A fitted model's guesses (not simulated directly)

When amorphous PbO-BaO-La2O3-MgO (24.5 mol% BaO, 10.6 mol% MgO and 6.4 mol% La2O3, balance PbO) is calculated with ML-r2SCAN with HSE06's shift (remark: a learned potential made the glass; this method failed a lab check), the predicted Tauc optical gap is 2.6 eV.

We ran ML-r2SCAN with HSE06's shift on amorphous Te52S41Ge7 (remark: a learned potential made the glass; this method failed a lab check) and found that its predicted Tauc optical gap is 0.7 eV.

We ran ML-r2SCAN with HSE06's shift on amorphous Ti0.72Ta0.19B0.09OxNy (N/(N+O) = 0.5) (remark: a learned potential made the glass; this method failed a lab check) and found that its predicted Tauc optical gap is 3.0 eV.

We ran ML-r2SCAN with HSE06's shift on amorphous La41Nb35Ti24 oxide (remark: a learned potential made the glass; this method failed a lab check) and found that its predicted Tauc optical gap is 4.5 eV.

When amorphous Si0.5Al0.32Hf0.18OxNy (N/(N+O) = 0.43) is calculated with ML-r2SCAN with HSE06's shift (remark: a learned potential made the glass; this method failed a lab check), the predicted Tauc optical gap is 4.3 eV.

When amorphous Zr84Co9Al7 oxide is calculated with ML-r2SCAN with HSE06's shift (remark: a learned potential made the glass; this method failed a lab check), the predicted Tauc optical gap is 4.6 eV.

When amorphous As38Se29Hf33 is calculated with ML-r2SCAN with HSE06's shift (remark: a learned potential made the glass; this method failed a lab check), the predicted Tauc optical gap is 2.0 eV.

When amorphous Te76Ge10Sb8Si6 is calculated with ML-r2SCAN with HSE06's shift (remark: a learned potential made the glass; this method failed a lab check), the predicted Tauc optical gap is 0.6 eV.

When amorphous Al2O3-doped ZrO2 (12.4 mol% Al2O3) is calculated with ML-r2SCAN with HSE06's shift (remark: a learned potential made the glass; this method failed a lab check), the predicted Tauc optical gap is 5.2 eV.

We ran ML-r2SCAN with HSE06's shift on amorphous HfO2-WO3-SiO2-La2O3 (24 mol% WO3, 21.9 mol% SiO2 and 9.3 mol% La2O3, balance HfO2) (remark: a learned potential made the glass; this method failed a lab check) and found that its predicted Tauc optical gap is 4.4 eV.

When amorphous In2O3-Ga2O3-WO3 (34.8 mol% Ga2O3 and 26.1 mol% WO3, balance In2O3) is calculated with ML-r2SCAN with HSE06's shift (remark: a learned potential made the glass; this method failed a lab check), the predicted Tauc optical gap is 3.4 eV.

When amorphous Mg37Te33Ga30 is calculated with ML-r2SCAN with HSE06's shift (remark: a learned potential made the glass; this method failed a lab check), the predicted Tauc optical gap is 1.4 eV.

When amorphous SiO2-B2O3-Bi2O3-ZrO2 (14.5 mol% B2O3, 6 mol% Bi2O3 and 4.8 mol% ZrO2, balance SiO2) is calculated with ML-r2SCAN with HSE06's shift (remark: a learned potential made the glass; this method failed a lab check), the predicted Tauc optical gap is 5.5 eV.

When amorphous Te55Fe37Ni8 is calculated with ML-r2SCAN with HSE06's shift (remark: a learned potential made the glass; this method failed a lab check), the predicted Tauc optical gap is 1.3 eV.

We ran ML-r2SCAN with HSE06's shift on amorphous P2O5-ZrO2-TiO2-La2O3 (27.7 mol% ZrO2, 26.3 mol% TiO2 and 2.9 mol% La2O3, balance P2O5) (remark: a learned potential made the glass; this method failed a lab check) and found that its predicted Tauc optical gap is 4.4 eV.

We ran ML-r2SCAN with HSE06's shift on amorphous Si51Hf37Sr12 oxide (remark: a learned potential made the glass; this method failed a lab check) and found that its predicted Tauc optical gap is 6.1 eV.

When amorphous Ge52Se28S20 is calculated with ML-r2SCAN with HSE06's shift (remark: a learned potential made the glass; this method failed a lab check), the predicted Tauc optical gap is 0.8 eV.

We ran ML-r2SCAN with HSE06's shift on amorphous Bi58Si42 oxynitride with 34% N (remark: a learned potential made the glass; this method failed a lab check) and found that its predicted Tauc optical gap is 3.0 eV.

We ran ML-r2SCAN with HSE06's shift on amorphous Mg94Al6 oxynitride with 50% N (remark: a learned potential made the glass; this method failed a lab check) and found that its predicted Tauc optical gap is 2.6 eV.

When amorphous Se40Si36Ge24 is calculated with ML-r2SCAN with HSE06's shift (remark: a learned potential made the glass; this method failed a lab check), the predicted Tauc optical gap is 1.2 eV.

We ran ML-r2SCAN with HSE06's shift on amorphous As38Se38Ge24 (remark: a learned potential made the glass; this method failed a lab check) and found that its predicted Tauc optical gap is 1.1 eV.

We ran ML-r2SCAN with HSE06's shift on amorphous Te58As18Se17Si7 (remark: a learned potential made the glass; this method failed a lab check) and found that its predicted Tauc optical gap is 0.8 eV.

When amorphous SiO2-Al2O3-P2O5 (26.2 mol% Al2O3 and 8.1 mol% P2O5, balance SiO2) is calculated with ML-r2SCAN with HSE06's shift (remark: a learned potential made the glass; this method failed a lab check), the predicted Tauc optical gap is 6.7 eV.

When amorphous Al2O3-GeO2-SiO2-P2O5 (32.2 mol% SiO2, 29.5 mol% Al2O3 and 4.7 mol% P2O5, balance GeO2) is calculated with ML-r2SCAN with HSE06's shift (remark: a learned potential made the glass; this method failed a lab check), the predicted Tauc optical gap is 5.2 eV.